ML-DFT (r2SCAN) predicts that amorphous Y41W28N31 (remark: a learned potential made the glass; the modulus is about 15% above a fully relaxed glass's) has a modulus of elasticity in tension of 113 GPa. ML-r2SCAN+rVV10 predicts that melt-quenched amorphous boron-carbon (44 at.% B and 56 at.% C, mass density 2.563 g cm⁻³) (remark: a learned potential made the glass) has a modulus of elasticity in tension of 364 GPa. ML-r2SCAN+rVV10 predicts that amorphous Si48B24Ge19Ca9 oxide (remark: a learned potential made the glass) has a modulus of elasticity in tension of 51 GPa. ML-r2SCAN+rVV10 predicts that amorphous Ni87Nb13 oxynitride with 9% N (remark: a learned potential made the glass) has a modulus of elasticity in tension of 106 GPa. ML-r2SCAN+rVV10 gives melt-quenched amorphous Zr-Bi-La-O (cation ratio Zr:Bi:La = 46:44:10) (remark: a learned potential made the glass) a modulus of elasticity in tension of 76 GPa. ML-DFT (r2SCAN) gives amorphous Fe60Co23P17 (remark: a learned potential made the glass; the modulus is about 15% above a fully relaxed glass's) a modulus of elasticity in tension of 152 GPa. ML-r2SCAN+rVV10 predicts that melt-quenched amorphous silver-zirconium-germanium-tellurium (47 at.% Ag, 17 at.% Zr, 9 at.% Ge and 27 at.% Te) (remark: a learned potential made the glass) has a modulus of elasticity in tension of 49 GPa. ML-r2SCAN+rVV10 gives amorphous Si50K30Cr20 oxide (remark: a learned potential made the glass) a modulus of elasticity in tension of 38 GPa. ML-r2SCAN+rVV10 predicts that amorphous In40Se45Te15 (remark: a learned potential made the glass) has a modulus of elasticity in tension of 33 GPa. ML-DFT (r2SCAN) gives amorphous Fe77Co13B5Hf5 (remark: a learned potential made the glass; the modulus is about 15% above a fully relaxed glass's) a modulus of elasticity in tension of 147 GPa. ML-DFT (r2SCAN) predicts that amorphous iron-zirconium-boron (91 at.% Fe, 4 at.% Zr and 5 at.% B) (remark: a learned potential made the glass; the modulus is about 15% above a fully relaxed glass's) has a modulus of elasticity in tension of 143 GPa. ML-r2SCAN+rVV10 gives amorphous Ti54Ta34Ga12 oxide (remark: a learned potential made the glass) a modulus of elasticity in tension of 104 GPa. ML-r2SCAN+rVV10 predicts that melt-quenched amorphous Ta-Zr-Al-O (cation ratio Ta:Zr:Al = 53:39:8) (remark: a learned potential made the glass) has a modulus of elasticity in tension of 110 GPa. ML-DFT (r2SCAN) gives amorphous zirconium-titanium-tungsten-aluminum (61 at.% Zr, 18 at.% Ti, 12 at.% W and 9 at.% Al) (remark: a learned potential made the glass; the modulus is about 15% above a fully relaxed glass's) a modulus of elasticity in tension of 81 GPa. ML-r2SCAN+rVV10 predicts that melt-quenched amorphous Si-Sc-Ca-B-O (cation ratio Si:Sc:Ca:B = 39:22:22:17) (remark: a learned potential made the glass) has a modulus of elasticity in tension of 73 GPa. ML-r2SCAN+rVV10 predicts that melt-quenched amorphous Hf15.5Si12.8Ca10.5O48.9N12.2 (remark: a learned potential made the glass) has a modulus of elasticity in tension of 108 GPa.